amorphous La$_{0.84}$Ti$_{0.1}$Ge$_{0.06}$O$_x$ | ML-r2SCAN+rVV10 (remark: a learned potential made the glass) | ΔE$_{form}$: -3.58 eV per atom
AlCSc (space group Cmcm, orthorhombic), single Al ↔ Sc site swap, charge: 0 | ML-r2SCAN+rVV10 | E$_f$ (close antisite pair): 3.02 eV
CoNbO$_{11}$P$_3$ (space group Pm, monoclinic) | ML-r2SCAN+U (remark: without LO-TO splitting) | highest Γ-point phonon frequency: 1287 cm^-1
Rb5TlCl6 (space group C2/m) | ML-r2SCAN and r2SCAN+rVV10 | static relative permittivity: 6.53
PtSn$_2$Y$_2$ (space group C2/m, monoclinic), (11$\bar{3}$) slab | ML-r²SCAN | work function: 3.87 eV
Mg$_2$Mo$_3$O$_8$ (space group R3m, rhombohedral) | ML-r²SCAN | predicted band gap: 1.60 eV
Ba$_3$LuS$_6$Y (space group R$\bar{3}$c, rhombohedral) | ML-r2SCAN+rVV10 | ΔE$_f$: -2.50 eV per atom
O$_3$PRb$_2$ (space group C2/m, monoclinic), (40$\bar{1}$) slab, from the bulk band edges | ML-HSE | VBM depth below vacuum: 4.86 eV
YCrN3 (space group Pna21), (100) surface | ML-r²SCAN | VBM depth below vacuum: 5.13 eV
HgK$_2$Sn$_3$Te$_8$ (space group P2$_1$2$_1$2$_1$, orthorhombic) | ML-r2SCAN+rVV10 | CBM effective mass: 0.44 m_0
AgLa$_6$Mg$_5$ (space group Cmmm, orthorhombic) | ML-r²SCAN | bulk modulus B: 35.9 GPa
Ag$_3$Al$_3$Be$_4$O$_{12}$Sr$_2$ (space group I$\bar{4}$2m, tetragonal) | ML-HSE | predicted band gap: 3.07 eV
Al$_2$B$_8$Sc$_3$Y$_3$ (space group Pmmm, orthorhombic), (111) slab | ML-r2SCAN+rVV10 | work function: 3.38 eV
Al (space group P6$_3$/mmc, hexagonal), dilute limit of Ti doping | ML-r²SCAN | E$_{sol}$ relative to the pure solute element: -1.07 eV
Ba$_4$O$_8$SbTl (space group Cmmm, orthorhombic) | ML-r²SCAN | electronic dielectric constant: 4.21
Mg2C (space group Fm-3m), Si on Mg's site | ML-HSE (remark: further charges may be stable) | charge-state transition level (1+/0) referenced to the VBM: 1.34 eV
YBi2AlO6 (space group P63/mmc) | ML-r²SCAN | bulk modulus B: 137 GPa
AgAlHg$_2$Se$_4$ (space group Pmn2$_1$, orthorhombic) | ML-HSE06+D3 | predicted band gap: 1.11 eV
CdZnTe$_2$(110) contacted by PtSn$_2$ | ML-r²SCAN | interface energy per unit area: 0.68 J/m^2
a-SiO$_2$/a-HfO$_2$ interface with Ti–Dy oxide interlayer (cation ratio 75:25) | ML-r²SCAN (remark: a learned potential made the glass; this method failed a lab check; the HfO2 is largely crystalline) | shift in threshold voltage: -0.125 V
KTlCu2Br4 (space group I222) | ML-r2SCAN+rVV10 | CBM effective mass: 1.10 m_0
Ta2NbOs (space group Fm-3m), (110) surface | ML-RPBE | E$_{ads}$(H) from RPBE: -0.84 eV
BaPTe (space group Pbca, orthorhombic), O dopant on a P site, at the chemical potential limit most favorable to the defect | ML-r2SCAN with HSE06 band edges (remark: further charges may be stable) | ΔH$_f$ (E$_F$ = E$_{VBM}$ + E$_g$/2): 2.22 eV
CSe$_2$ (space group I$\bar{4}$2d, tetragonal) | ML-r2SCAN+rVV10 | ΔE$_f$: 0.26 eV per atom
In$_{0.6875}$Ga$_{0.3125}$As/Hg$_{0.0625}$Cd$_{0.9375}$Se heterojunction grown on GaSb(001) | ML-HSE06 with spin–orbit coupling (remark: this method failed a lab check) | conduction-band edge of the second layer above that of the first layer: 0.23 eV
S$_2$Tl$_3$ (space group Pm, monoclinic) | ML-evGW0 | predicted band gap: 1.08 eV
Sr$_3$Tc$_{16}$ZnZr$_4$ (space group P3m1, trigonal) | ML-GGA-PBEsol | predicted band gap: 0.00 eV
LaSb$_2$Se$_6$Y (space group Pmn2$_1$, orthorhombic), La vacancy | ML-r2SCAN with HSE06 band edges (remark: further charges may be stable) | charge-state transition level (0/1-) referenced to the VBM: 0.07 eV
β-AlGaO$_3$/β-Al$_{0.75}$In$_{0.25}$GaO$_3$ heterojunction grown on β-Al$_2$O$_3$(010) | an ML model of a dielectric-dependent hybrid with spin–orbit coupling (remark: this method failed a lab check) | conduction-band edge of the second layer above that of the first layer: -0.71 eV
Al$_2$Ge$_8$K$_2$RbSb$_3$ (space group Pmmn, orthorhombic) | ML-r2SCAN+rVV10 | ΔE$_f$: -0.23 eV per atom
TiW$_3$ (space group Immm, orthorhombic), single Ti ↔ W site swap, charge: 0 | ML-r²SCAN | E$_f$ (close antisite pair): -0.12 eV
La$_3$Tc$_8$W$_4$ (space group C2/m, monoclinic) | ML-r²SCAN | predicted band gap: 0.00 eV